Source of all values: a machine-learned model estimating the named method's output, not calculations or measurements. Some random noise has been added.

Turning to the first-neighbour pair formed by a substitutional La atom and the Au interstitial in germanium, the ML-predicted HSE06 pair binding energy (energy of the isolated neutral defects minus that of the neutral pair) amounts to 1.82 eV.
The ML-predicted HSE06 data give the neutral-pair binding energy for a pair of adjacent defects in β-Si3N4 comprising the Nb_Si substitutional defect and a vacancy on the Si sublattice as 4.98 eV.
Density functional theory with ML-predicted r2SCAN puts the segregation energy (dopant energy at the best interface site minus that inside the semiconductor) for one Ga atom in place of a host Ge atom at the junction of V5Si3 and Ge(001) (remark: an idealized interface) at -0.5 eV.
When an overlayer of Os(0001) on TiO2(100) (rutile structure) with 7.4e14 F atoms per square centimetre at the buried interface (remark: this method failed a lab check: a work of adhesion's change between two substrates) is treated with ML-predicted r2SCAN+rVV10, the work of separation (relaxed, with the impurity staying on whichever surface gives the lower energy) is about 2.42 J/m2.
As for the As_C substitutional defect and an extra Cr atom between lattice sites in adjacent positions in the 4H-SiC lattice, the complex binding energy (sum of the two neutral formation energies minus that of the neutral pair) with ML-predicted HSE06 comes out at about 0.4 eV.
This section concerns a substitutional Zn atom directly beside a substitutional Br atom in silicon, whose binding energy (neutral pair relative to its separate neutral parts, positive if bound) in ML-predicted HSE06 is about 2.59 eV.
If you need the neutral complex binding energy for substitutional S with Ti on the Si sublattice as its nearest neighbour in Si (Fd-3m), ML-predicted HSE06 gives 2.1 eV.
For the interfacial work of separation for V-ended aluminium diboride-type VB2(0001) covered first with Ti at a dose of 1.3e15 cm^-2 and then with In(101) (remark: not checked against measurements), the ML-predicted r2SCAN value is 2.3 J/m².
Turning to the Sc3Si5/Ge(001) heterointerface hosting an interstitial Zr atom (remark: an idealized interface), the ML-predicted r2SCAN interfacial dopant segregation energy amounts to -2.0 eV.
The defect-pair binding energy (all species neutral, positive for attraction) obtained with ML-predicted HSE06 for the Ru_i defect adjacent to N at a site normally held by Si in SiGe, ordered as zinc blende (the real alloy is random) is 1.1 eV.
For the bulk-to-interface segregation energy for one Be atom in place of a host Si atom at the boundary between SiGe(001) and a film of TaSn2 (remark: an idealized interface), the ML-predicted r2SCAN value is -1.3 eV.
This section concerns the nearest-neighbour pair of the Ru interstitial and one Be atom in place of a host Si atom in Si (Fd-3m), whose binding energy (drop in energy from two distant neutral defects to one neutral pair) in ML-predicted HSE06 is 2.3 eV.
The value we adopt for the ML-predicted r2SCAN interface segregation energy of an extra H atom between lattice sites where Rh2Ge meets SiGe(001) (remark: an idealized interface) is -1.0 eV.
This section concerns Ni(111) in contact with HfSiO4(100) (zircon structure) across an interface containing 3.8 atoms of Zr per square nanometre (remark: this method failed a lab check: a work of adhesion's change between two substrates), whose relaxed work of adhesion in ML-predicted r2SCAN+rVV10 is 1.07 J/m².
